Rough figures, taken from calculations and perturbed at random

theta-alumina, complex formed by Ga incorporated on the Al sublattice and Ga incorporated on the Al sublattice
functional: approximate HSE06
remark: some electrons of Ga_Al–Ga_Al(-2) may be the host's own; the host may rearrange around Ga_Al–Ga_Al(-2)
binding energy (positive if they attract) (Ga_Al(0) + Ga_Al(0) + 2 e⁻ → Ga_Al–Ga_Al(-2)): 0.02 eV